Learned estimates of DFT results for known or invented materials (not first-principles results)

At the ML-DFT-r2SCAN level, Ta3Pt4V2 [Cm] shows a universal anisotropy index of 0.57.

According to ML-DFT-r2SCAN, HfTa9Nb2C6 [Cm] has a universal anisotropy index of 0.245.

According to ML-DFT-r2SCAN, Ta<sub>2</sub>NiAl<sub>3</sub> [P6<sub>3</sub>/mmc] has a universal anisotropy index of 0.0136.

At the ML-r2SCAN+rVV10 level, Ti<sub>5</sub>H<sub>12</sub>Cl<sub>3</sub>Li<sub>2</sub>N [P-1] shows a universal anisotropy index of 1.15.